{"compound": "F12B8O2Se", "space_group": "P2_1, No. 4", "method": "ML-r2SCAN+rVV10 shifted to the HSE06 gap", "static refractive index n(0)": 1.526}
{"compound": "CaLa2F8", "space_group": "I4/mmm", "method": "ML-r2SCAN shifted to the HSE06 gap+SOC", "static refractive index n(0)": 1.530}
{"compound": "CrC6H18I7", "space_group": "C2/m, No. 12", "method": "ML-r2SCAN+U+rVV10 shifted to the HSE06 gap", "static refractive index n(0)": 2.00}
{"compound": "GaIn8Bi7O24", "space_group": "P1, No. 1", "method": "ML-r2SCAN shifted to the HSE06 gap", "static refractive index n(0)": 2.22}
{"compound": "cobalt orthogermanate", "space_group": "R-3m, No. 166", "method": "ML-r2SCAN+U shifted to the HSE06 gap", "static refractive index n(0)": 2.00}
{"compound": "Lu4O4Se3", "space_group": "Amm2, No. 38", "method": "ML-r2SCAN shifted to the HSE06 gap", "static refractive index n(0)": 2.85}
{"compound": "ZrAl2BaO6", "space_group": "P3_112, No. 151", "method": "ML-r2SCAN shifted to the HSE06 gap", "static refractive index n(0)": 1.75}
{"compound": "RhScSr3O6", "space_group": "C2/c, No. 15", "method": "ML-r2SCAN shifted to the HSE06 gap", "static refractive index n(0)": 2.05}